Surrogate-model predictions

fcc Cu(100) on top of CuAu-type NbIr(101) was studied in ML-predicted r2SCAN+rVV10, where its work of separation equals 3.87 J/m².
Al3Sc(111) in contact with SrSnO3(001) (orthorhombic perovskite type) was studied in ML-predicted r2SCAN+rVV10 (remark: this method failed a lab check: a work of adhesion's change between two substrates), where its work of separation equals 3.09 J/m².
rhombohedral NaTmS2(10-14) on top of orthorhombic Sr2Si(010) was studied in ML-predicted r2SCAN+rVV10, where its work of separation equals 1.02 J/m².
Within ML-predicted r2SCAN+rVV10, Fm-3m LiF(100) on C2/m SrBi2O4(100) is found to have a work of separation of 0.28 J/m².
Within ML-predicted r2SCAN+rVV10, P63/mmc Hf2S(10-12) on P63/mcm Hf5Ge3(10-10) is found to have a work of separation of 3.52 J/m².
R-3m As(0001) on P6/mmm ScB2(0001) was studied in ML-predicted r2SCAN+rVV10, where its work of separation equals 1.84 J/m².
CdI2-type PdTe2(0001) on top of ilmenite-type CaSnO3(0001) was studied in ML-predicted r2SCAN+rVV10 (remark: this method failed a lab check: work of separation), where its work of separation equals 0.42 J/m².
cubic HfO2(110) on top of monoclinic Lu2WO6(101) was studied in ML-predicted r2SCAN+rVV10, where its work of separation equals 2.5 J/m².
Within ML-predicted r2SCAN+rVV10, orthorhombic ScAlO3(100) on top of cubic SrTe(100) is found to have a work of separation of 1.09 J/m².
Cu3Au-type NbIr3(100) on top of tetragonal CoGa3(001) was studied in ML-predicted r2SCAN+rVV10, where its work of separation equals 4.87 J/m².
Fm-3m PbS(100) on R-3m LaCuO2(01-12) was studied in ML-predicted r2SCAN+rVV10, where its work of separation equals 0.61 J/m².
Within ML-predicted r2SCAN+rVV10, tetragonal HfSiS(001) on top of cubic MgS(100) (remark: this method failed a lab check: work of separation) is found to have a work of separation of 1.1 J/m².
RuAl(110) in contact with Ti2N(110) (anti-rutile type) was studied in ML-predicted r2SCAN+rVV10 (remark: this method has passed no lab check, and failed one on pairs that react), where its work of separation equals 3.63 J/m².
pyrite CuS2(100) on top of cubic CsH(100) was studied in ML-predicted r2SCAN+rVV10 (remark: this method failed a lab check: work of separation), where its work of separation equals 0.4 J/m².
rhombohedral PdCoO2(01-12) on top of orthorhombic CaAg(001) was studied in ML-predicted r2SCAN+rVV10, where its work of separation equals 2.22 J/m².
Pm-3m HoRh(110) on Fddd Sc2Te3(001) was studied in ML-predicted r2SCAN+rVV10 (remark: this method failed a lab check: work of separation), where its work of separation equals 1.52 J/m².
Fm-3m Co2MnGe(110) on Cmce CoGe2(111) was studied in ML-predicted r2SCAN+rVV10, where its work of separation equals 2.96 J/m².
Within ML-predicted r2SCAN+rVV10, hexagonal V2AlC(0001) on top of chalcopyrite AgAlTe2(103) (remark: this method failed a lab check: work of separation) is found to have a work of separation of 2.57 J/m².
Within ML-predicted r2SCAN+rVV10, cubic RbI(100) on top of cubic SrF2(111) is found to have a work of separation of 0.2 J/m².
Within ML-predicted r2SCAN+rVV10, tetragonal MnAl(001) on top of hexagonal close-packed Lu(0001) is found to have a work of separation of 3.36 J/m².
Within ML-predicted r2SCAN+rVV10, I4/mcm Hf2Si(001) on I4/m Ti4O5(001) is found to have a work of separation of 3.3 J/m².
Within ML-predicted r2SCAN+rVV10, M'-type GdTaO4(001) on top of rhombohedral B(11-20) is found to have a work of separation of 1.69 J/m².
Within ML-predicted r2SCAN+rVV10, cubic NaBr(100) on top of orthorhombic PbCl2(100) is found to have a work of separation of 0.19 J/m².
tetragonal CuAu(001) on top of orthorhombic Mg2SiO4(100) was studied in ML-predicted r2SCAN+rVV10 (remark: this method failed a lab check: work of separation), where its work of separation equals 1.3 J/m².